Approximate values from a learned model for real and hypothetical materials (not first-principles results):

When FrRb7Cd7Ga3H42Rh7 in No. 2 is calculated with ML-DFT (r2SCAN), the electron band mass is 1.29 m0.
When GeS monolayer supported on Sn (101) is calculated with ML-r2SCAN+rVV10 with HSE06 band edges (remark: this method failed a lab check), the n-type Schottky barrier is 1.02 eV.
When LiAl3GeAs2 in P3m1 is calculated with ML-DFT (r2SCAN), the high-frequency dielectric constant ε_∞ (r2SCAN) is 10.0.
We ran ML-DFT (r2SCAN) on YCo2GeAu7 in P63mc and found that its estimated VBM–CBM gap is 0.00 eV.
We ran ML-DFT (r2SCAN) on RaTiTa2O8 in C2/m and found that its bulk elastic modulus is 72 GPa.
We ran ML-r2SCAN+rVV10 on cubic Na2O (110) on a trigonal CaSb2O6 (10-12) substrate (remark: this method failed a lab check) and found that its work per unit area to separate the interface into two free surfaces is 1.53 J/m2.
We ran ML-r2SCAN+rVV10, averaged at 300 K on MgSiS3 in No. 2 and found that its direction-averaged hole mass is 1.94 m0.
When a STeO3(21-3) slab in No. 14 (from the bulk band edges) is calculated with ML-DFT (r2SCAN), the E_vac − E_VBM is 6.67 eV.
We ran ML-DFT (r2SCAN) on a neutral Cu vacancy defect in CoCuSi4 in No. 123 (in the copper-rich limit) and found that its E_f is 0.86 eV.
We ran ML-hybrid DFT (HSE06) on GdTl11(VO4)4 in No. 6 and found that its estimated VBM–CBM gap is 2.16 eV.
When Rh(111) on CeO2(110) (fluorite structure) is calculated with ML-r2SCAN+rVV10 with HSE06 band edges, the n-type Schottky barrier is 1.01 eV.
We ran ML-r2SCAN+rVV10 on monoclinic MoO2 (010) on a VNi2 (111) (Fd-3m) substrate (remark: this method failed a lab check) and found that its work per unit area to separate the interface into two free surfaces is 3.31 J/m2.
We ran ML-DFT (r2SCAN) on YCaZrN3 in No. 12 and found that its G-modulus is 127 GPa.
When P6/mmm TaB2(10-11) on P4/nmm BaHfN2(001) is calculated with ML-r2SCAN+rVV10 with HSE06 band edges (remark: this method failed a lab check), the n-type Schottky barrier is 1.74 eV.
We ran ML-hybrid DFT (HSE06) on amorphous AlSrSiOx (Al:Sr:Si = 80:11:9) (remark: a learned potential made the glass) and found that its estimated energy gap including band tails is 5.20 eV.
When P63/mmc CuScO2(11-22) on Fm-3m Rb2O(100) is calculated with ML-r2SCAN+rVV10 with HSE06 band edges, the valence band lineup (CuScO2 measured from Rb2O) is -0.53 eV.
When C16F17NO in No. 63 is calculated with ML-r2SCAN+rVV10, the estimated VBM–CBM gap is 3.22 eV.
When the tetragonal In (110)/tetragonal CuAlTe2 (001) contact is calculated with ML-r2SCAN+rVV10 with HSE06 band edges (remark: this method failed a lab check), the n-type Schottky barrier is 1.50 eV.
We ran ML-DFT (r2SCAN) on CaTa2Ti4V2Pt8 in R3m and found that its Drude plasma energy ħΩ_p is 2.56 eV.
We ran ML-r2SCAN+rVV10 on Na2Y2Th5 in P-3m1 and found that its G-modulus is 17.9 GPa.
We ran ML-r2SCAN+rVV10 on hexagonal BN (0001) on a cubic CsPbBr3 (100) substrate (remark: this method failed a lab check) and found that its work per unit area to separate the interface into two free surfaces is 0.28 J/m2.
When amorphous C54W39Ta7 at 2.418 g/cm³ is calculated with ML-DFT (r2SCAN) (remark: a learned potential made the glass), the ε(0) is 15.8.
We ran ML-r2SCAN+rVV10 on amorphous Al0.71Ba0.18Mg0.11Ox (remark: a learned potential made the glass) and found that its formation energy is -3.22 eV per atom.
We ran ML-r2SCAN+rVV10 with HSE06 band edges on the cubic MgAg (110)/trigonal MgI2 (0001) contact, coincidence cell 2 (remark: this method failed a lab check) and found that its n-type Schottky barrier is 1.10 eV.
When Ca2Mg2Sc2CdWO11 in No. 225 is calculated with ML-DFT (r2SCAN), the electron band mass is 1.47 m0.
We ran ML-r2SCAN+rVV10 on amorphous Si0.74Ca0.26Ox (remark: a learned potential made the glass) and found that its formation energy is -3.09 eV per atom.
When BiCuS2 in No. 62 (temperature: 300) is calculated with ML-DFT (r2SCAN), the isotope-pure κ_ph at T = 300 K, averaged over directions (BTE, r2SCAN) is 2.75 W m⁻¹ K⁻¹.
When the (10-14) surface of Sr3LaSn in R-3m is calculated with ML-DFT (r2SCAN), the surface energy γ is 0.48 J/m2.
When a Sb2SeS2(201) slab in No. 62 is calculated with ML-r2SCAN+rVV10, the surface energy γ is 0.25 J/m2.
We ran ML-DFT (r2SCAN) on the Mo2B/H-terminated diamond (110) interface and found that its interfacial energy σ is 2.18 J/m2.
When MoSe2 monolayer supported on CoSi2 (110) is calculated with ML-r2SCAN+rVV10 with HSE06 band edges (remark: this method failed a lab check), the n-type Schottky barrier is 0.68 eV.
When the Pb (111)–MgO (001) interface is calculated with ML-r2SCAN+rVV10 (remark: this method failed a lab check), the reversible work per unit area to separate the interface into two free surfaces is 0.42 J/m2.